Approximate values from a learned model for real and hypothetical materials (not first-principles results):

With an ML model of the study of adsorption in HSE06+D4 (starting from r2SCAN's structures), we obtain for a (101̄4) slab of rhombohedral AgBiSe₂ (space group #166) a S adsorption energy (HSE06+D4) of 0.6 eV.
With an ML model of the study of adsorption in HSE06+D4 (starting from r2SCAN+rVV10's structures), we obtain for the (010) surface of Ho2FeC4 (space group Ibam) a H adsorption energy (HSE06+D4) of -0.2 eV.
Calculations on a (010) slab of orthorhombic Sr₂Pr₂Al₇Fe₃ (space group #63) with ML-r2SCAN yield a ΔE_S* (r2SCAN) of -2.9 eV.
With ML-RPBE, we obtain for a (001) slab of orthorhombic Li₂MoO₄ (space group #70) an adsorption energy of COOH calculated with the RPBE functional of 0.7 eV.
Calculations on the (210) surface of ScIrGe (space group Pnma) with ML-r2SCAN yield a ΔE_H* (r2SCAN) of -0.9 eV.
Calculations on a (131) slab of orthorhombic FePtB (space group #69) with ML-RPBE yield an energy of hydrogen adsorption with the revised Perdew–Burke–Ernzerhof (RPBE) functional of -0.3 eV.
With an ML model of the study of adsorption in HSE06 (starting from r2SCAN's structures), we obtain for a (105) slab of tetragonal ScMgAg (space group #107) a H adsorption energy (HSE06) of -0.9 eV.
Calculations on the (001) surface of Ni7Mg4Te (space group Immm) with ML-RPBE yield an adsorption energy of CO calculated with the RPBE functional of -1.2 eV.
With ML-r2SCAN, we obtain for the (001) surface of Y3Pd12Ag (space group P4/mmm) a ΔE_H* (r2SCAN) of -0.7 eV.
With ML-r2SCAN, we obtain for a (011̄2) slab of rhombohedral AuB (space group #166) a ΔE_H* (r2SCAN) of -0.4 eV.
With an ML model of the study of adsorption in HSE06 (starting from r2SCAN+rVV10's structures), we obtain for the (001) surface of Pr2Hg (space group Pnma) an O adsorption energy (HSE06) of -2.9 eV.
With ML-r2SCAN, we obtain for the (20-1) surface of V9Ge4B2 (space group C2/m) a ΔE_N* (r2SCAN) of -2.3 eV.